Approximate values: calculated results with some random noise added.

Approximate HSE06 | B in place of Ge or Si at the interface of Si0.75Ge0.25 on Si(110) (1.19×10¹⁴ per cm²) (remark: the alloy is an ordered stand-in) | segregation energy E_seg from the Si0.75Ge0.25 interior | about 0.03 eV
For the Ev(As2Te3) - Ev(Ag2BaSnSe4) for As2Te3(001) (C2/m) on an Ag2BaSnSe4(010) (I222) substrate, the approximate r2SCAN+rVV10 with HSE06 band edges value is -0.01 eV.
Based on approximate r²SCAN, the impurity energy at the interface relative to the Ge interior for interstitial H at the Ge/Si(110) interface (sheet concentration of 1.59×10¹⁴ atoms/cm²) is estimated at -0.1 eV.
The ΦBp that approximate r2SCAN+rVV10 with HSE06 band edges assigns to a Ti5Si4(001) (P41212) contact to PbSe(100) (Fm-3m) (remark: this method failed a lab check: a barrier's change between two metals on one substrate) is about 1.04 eV.
If you need the (+1/-1) CTL below the CBM for a nearest-neighbor N_O–S_O pair in monoclinic Ga2O3, approximate HSE06 gives 1.76 eV.
In the case of beryllium incorporated on aluminum, gallium or indium sites at the interface between In0.5Al0.5P and the In0.5Ga0.5P(001) substrate (sheet concentration of 1.55×10¹⁴ atoms/cm²), the segregation energy E_seg from the In0.5Al0.5P interior from approximate r²SCAN is about -0.22 eV.
Here the Ec(GeTe) - Ec(SnS2) for Fm-3m GeTe(111) on P-3m1 SnS2(0001) is given by approximate r2SCAN+rVV10 with HSE06 band edges as 0.4 eV.
Evaluating the solute energy relative to the main interface site (Si site, second atomic layer on the Si side) for B in place of Ge or Si at the interface of Ge on Si(111) (1.95×10¹⁴ per cm²) with approximate r²SCAN gives about 0.25 eV.
Going by approximate HSE06 with spin–orbit coupling, the Ev(In0.3125Al0.6875As0.875P0.125) - Ev(Zn0.1875Mg0.8125Se) for In0.3125Al0.6875As0.875P0.125/Zn0.1875Mg0.8125Se on MgS0.5Se0.5(110) should be about 1.2 eV.
Entry for substitutional Ga on Si site 1 (3 Ge and 1 Si neighbors) in layer 3 of the a-Ti0.50(Si,Ge)0.50/Si0.5Ge0.5 interface (sample 4): approximate r2SCAN (VASP, relaxed) electron barrier height shift = about 0.41 eV.
In approximate r²SCAN, the migration barrier in all three dimensions associated with As migration by the interstitial mechanism in SiC (F-43m, 3C, charge +1, unpaired electrons: 2) (remark: If the spin changes on the way, to 0 unpaired electrons, the barrier in r2SCAN could be as low as 3.18 eV; If the spin changes on the way, to 0 unpaired electrons, the barrier in HSE06 could be as low as 3.10 eV) is 3.64 eV.
The entry for Ge diffusing interstitially in tetragonal SnO (q=+2) records the approximate r²SCAN migration barrier within the (0 0 1) plane as 0.99 eV.
For a nearest-neighbor Al_Ge–H_i pair in Ge, the complex binding energy (neutral pair from neutral constituents, > 0 is attractive) at the approximate HSE06 level of theory is about 1.77 eV.
